About these data: all values are estimated by a machine-learned model of the named method and are neither calculated nor measured. Some random noise has been added.

In this work, the relaxed interfacial work of separation for Au(001) on ZnF₂(110) (rutile structure) with hydrogen at a dose of 1.4e15 cm^-2 between them (remark: this method failed a lab check: a work of adhesion's change between two substrates) at the ML-predicted r2SCAN+rVV10 level is about 0.4 J/m2.
Property: segregation energy (negative when the best interface site is more stable than a site inside the semiconductor); system: selenium on a host lattice site at the ZrGe₂/SiGe(110) interface (remark: an idealized interface); ML-predicted DFT (r2SCAN) value: about -2.1 eV.
Note that the ML-predicted hybrid DFT (HSE06) pair binding energy (neutral defects, > 0 is attractive) for Ba on Si's site next to Re on Si's site in diamond cubic Si (Fd-3m) is 2.6 eV.
The ML-predicted r2SCAN+rVV10 prediction for the relaxed work of separation of the W(110)/TiN(110) (rock salt structure) junction incorporating 7.3e14 atoms/cm² of hydrogen (remark: this method has passed no lab check, and failed one on pairs that react) is about 2.74 J/m2.
According to ML-predicted hybrid DFT (HSE06), the binding energy (positive if they attract) (between neutral defects) for an interstitial Zr atom adjacent to a substitutional Zn atom (Zrᵢ–Zn_C) in diamond (C) equals about 6.9 eV.
ML-predicted hybrid DFT (HSE06) puts the binding energy (positive if they attract) (between neutral defects) for P_O-Li_Zr in ordered Hf0.5Zr0.5O2 (Pc, an ordered alloy) at 5.7 eV.
Q: What is the ML-predicted DFT (r2SCAN) work of separation for the CoAl(110)/WSi-terminated W₅Si₃(110) (W5Si3 structure) interface after the addition of fluorine impurities at 1.2e15 cm⁻² (remark: not checked against measurements)? A: 0.5 J/m2.
The relaxed work of separation (cost per unit area of detaching the film, with the impurity on the more favourable face) obtained with ML-predicted r2SCAN+rVV10 for the Al(111)/TaB(101) (CrB structure) boundary decorated with a sheet density of 1.0e15 sulfur atoms per cm² (remark: this method has passed no lab check, and failed one on pairs that react) is 1.0 J/m2.
The E_bind (isolated defects minus complex) for neutral defects obtained with ML-predicted hybrid DFT (HSE06) for the Ta-W pair (Ta(Al)–W(i)) in alpha-Al2O3 (No. 167) is 1.91 eV.
